Machine-learning estimates, not calculations

According to surrogate r2SCAN+rVV10, YbHg(110) [Pm-3m] on BaI2(100) [Pnma] (remark: this method failed a lab check: work of separation) has an ideal work of separation of 0.7 J/m^2.
According to surrogate r2SCAN+rVV10, Co(0001) on PtCoO2(11−20) (delafossite structure) (remark: this method has passed no lab check, and failed one on pairs that react) has an ideal work of separation of 3.1 J/m^2.
According to surrogate r2SCAN+rVV10, Pa(101) [I4/mmm] on Co2FeAl(111) [Fm-3m] has an ideal work of separation of 5.8 J/m^2.
According to surrogate r2SCAN+rVV10, Ru4Si3(001) [Pnma] on MgSe(100) [Fm-3m] (remark: this method failed a lab check: work of separation) has an ideal work of separation of 1.1 J/m^2.